In place of calculations or measurements, all entries below give a machine-learned model's estimate of what the named method would yield. Some random noise has been added.

The value we adopt for the ML-estimated HSE06 pairwise binding energy of a pair of adjacent defects in SiGe comprising substitutional Pd on the Ge site and a single N atom replacing Ge (remark: all defects neutral) is 1.4 eV.
Question: For the nearest-neighbour pair of Nb at an interstitial site and the vanadium-on-Sn substitution in SnO (P4/nmm), what is the defect binding energy (pair and separate parts all uncharged, positive means bound) in ML-estimated HSE06? Answer: about 0.01 eV.
The table lists the ML-estimated HSE06 interstitial trapping energy (energy before capture minus energy after, neutral charge states throughout) for a cluster of four Te substituted next to a vacancy in Ge (Fd-3m) after capturing one Hf atom in an interstitial position as 1.3 eV.
We report the ML-estimated HSE06 neutral-pair binding energy (positive when the pair is more stable than its separate neutral parts) for a complex of a substitutional Ba atom and Ca on a host lattice site at nearest-neighbour separation in silicon as 2.71 eV.
For a system consisting of wurtzite-type ZnO(10-10) covered first with 13.9 atoms of Ti per square nanometre and then with Li(110) (remark: not checked against measurements), the ML-estimated r2SCAN interfacial work of separation (both surfaces relaxed, impurity retained by the one that binds it more strongly) is about 1.67 J/m2.
Checked the ML-estimated HSE06 binding energy (energy released when two neutral defects form a neutral pair) for substitutional N on the Ge site as a nearest neighbour of the Li interstitial in SiGe (F-43m) and got about 1.2 eV.
Evaluating the neutral-interstitial binding energy for the dopant-decorated vacancy Be2V in germanium after capturing interstitial Nb with ML-estimated HSE06 gives 3.0 eV.
Based on ML-estimated HSE06, the pair binding energy (energy of the isolated neutral defects minus that of the neutral pair) for the centre in θ-Al2O3 resulting from the capture of interstitial S by the O vacancy is estimated at 8.6 eV.
Next is the nearest-neighbour pair of the As_Zn substitutional defect and the As-on-Zn substitution in wurtzite ZnO, where ML-estimated HSE06 puts the binding energy (drop in energy from two distant neutral defects to one neutral pair) at about 2.08 eV.
